Estimated by a model fitted to DFT

A complex of boron replacing a zirconium atom and a hydrogen atom at an interstitial site in monoclinic ZrO2 was studied in ML-predicted HSE06, where its binding energy with the Fermi level at the host's own trapped hole's level equals 0.59 eV. Cd on Zr's site next to Ta on Hf's site in HfZrO4 (space group Pc) (an ordered alloy) was studied in ML-predicted HSE06, where its complex binding energy for total charge +3 equals 0.01 eV. The Lu_Hf-Sc_Hf pair in polar orthorhombic HfO2 was studied in ML-HSE06, where its binding energy (positive if they attract) (Lu_Hf(0) + Sc_Hf(+1) → Lu_Hf–Sc_Hf(+1)) equals 0.85 eV. As_C + V_C complex, q = +1 in 3C-SiC was studied in estimated HSE06, where its hopping barrier for long-range diffusion equals 5.42 eV. The Ti_Ga-Ga_i pair in β-Ga2O3 was studied in estimated HSE06 (remark: shallow levels aren't counted), where its energy of the +4/+3 transition below the conduction band bottom equals 1.98 eV. Within ML-HSE06, a complex of titanium on the aluminum site and a carbon interstitial in α-Al2O3 (space group R-3c) is found to have an equilibrium binding energy at the conduction band's bottom of 0.21 eV. Within ML-predicted HSE06, interstitial O next to S at a site normally held by N in wurtzite GaN (space group P63mc) is found to have a binding energy (attraction positive) for S_N(+1) + O_i(0) → S_N–O_i(+1) of -0.02 eV. An In atom occupying an Al site beside C at a N site in 2H-AlN was studied in estimated HSE06, where its binding energy of the pair in charge state +3 equals 0.92 eV. The In_Zn substitutional defect immediately neighbouring interstitial Mn in wurtzite ZnO was studied in surrogate HSE06 (remark: shallow levels aren't counted), where its +3/+2 transition level relative to the CBM (downward) equals 1.51 eV. B replacing an In atom next to La in place of one In atom in bixbyite In2O3 was studied in ML-HSE06 (remark: shallow levels aren't counted), where its ε(+1/0) above the valence band maximum equals 0.81 eV. Within surrogate r2SCAN, interstitial Co with charge 0 in Y2O3 (space group Ia-3) (bixbyite) is found to have a hopping barrier for long-range diffusion of 0.75 eV. Within ML-estimated HSE06, the Fe interstitial paired with a single N interstitial at nearest-neighbour distance in diamond cubic Si (space group Fd-3m) (remark: shallow levels aren't counted) is found to have a ε(+1/0) measured down from the conduction band edge of 0.59 eV.